According to ML-r²SCAN, the Y-Ti-Ni-Pt compound YTi3Ni7Pt (space group R3m) has a Drude plasma energy ħΩ_p of 2.21 eV. At the ML-r²SCAN level, the Y-Ag-Ga compound Y4AgGa3 (space group Amm2) shows a Drude plasma energy ħΩ_p of 2.65 eV. According to ML-r2SCAN+rVV10, Sc12TaGe2PbS12 (space group I4/m) has a Drude plasma energy ħΩ_p of 2.64 eV. At the ML-r²SCAN level, Y4In3Ga (space group Pmm2) shows a Drude plasma energy ħΩ_p of 3.01 eV. According to ML-r²SCAN, La3Ga2Ge4 (lanthanum gallium germanide) (space group C2/m) has a Drude plasma energy ħΩ_p of 3.50 eV. At the ML-r²SCAN level, the Ca-Y-Ag compound Ca2Y3Ag3 (space group Immm) shows a Drude plasma energy ħΩ_p of 3.40 eV. At the ML-r²SCAN level, the Zr-Ru-Zn compound Zr4RuZn3 (space group P4/mmm) shows a Drude plasma energy ħΩ_p of 2.28 eV. According to ML-r²SCAN, the Ca-Y-Sn-Pd compound Ca4Y15Sn3Pd2 (space group R-3) has a Drude plasma energy ħΩ_p of 1.27 eV. According to ML-r²SCAN, TiOs3N8 (titanium osmium nitride) (space group P6_3/mmc) has a r2SCAN plasma frequency of 3.39 eV. According to ML-r²SCAN, the Ta-Pd compound TaPd8 (space group I4/mmm) has a Drude plasma energy ħΩ_p of 4.77 eV. At the ML-r²SCAN level, Mg2Zr6Al7Si5Ge2 (space group P-3m1) shows a Drude plasma energy ħΩ_p of 3.24 eV. According to ML-r2SCAN+rVV10, In2BaAsTe4 (space group I222) has a Drude plasma energy ħΩ_p of 2.02 eV. At the ML-r²SCAN level, the Ta-La-Mn compound TaLa7Mn4 (space group P-1) shows a Drude plasma energy ħΩ_p of 1.49 eV. At the ML-r²SCAN level, the Sr-Mg compound Sr4Mg (space group I4/m) shows a Drude plasma energy ħΩ_p of 2.96 eV. According to ML-r²SCAN, the Y-Ag-Ga compound YAg2Ga2 (space group I4/mmm) has a Drude plasma energy ħΩ_p of 5.97 eV. At the ML-r²SCAN level, Cu6Mg15NdNa3As13 (space group Pmmm) shows a Drude plasma energy ħΩ_p of 2.11 eV. At the ML-r²SCAN level, the Mg-Co-Au compound Mg4Co3Au (space group P4/mmm) shows a Drude plasma energy ħΩ_p of 4.07 eV. At the ML-r²SCAN level, the Hf-Zr-Ga compound HfZr2Ga9 (space group P4/mmm) shows a Drude plasma energy ħΩ_p of 6.39 eV. At the ML-r²SCAN level, MgPtP (magnesium platinum phosphide) (space group F-43m) shows a Drude plasma energy ħΩ_p of 6.16 eV. At the ML-r²SCAN level, MgHfSn (space group P4/nmm) shows a Drude plasma energy ħΩ_p of 3.49 eV. At the ML-r2SCAN+rVV10 level, the Ba-Ni-Ag compound Ba6NiAg2 (space group P2_1/c) shows a Drude plasma energy ħΩ_p of 1.48 eV. At the ML-r²SCAN level, the Hf-Ti-Pt-Zn compound HfTiPt4Zn2 (space group P4/mmm) shows a Drude plasma energy ħΩ_p of 4.46 eV. At the ML-r²SCAN level, Na2GdZr2PPt3 (space group I-4m2) shows a Drude plasma energy ħΩ_p of 2.49 eV. At the ML-r²SCAN level, the Zn-Mn-Rh compound Zn2MnRh9 (space group P4/mmm) shows a Drude plasma energy ħΩ_p of 4.11 eV.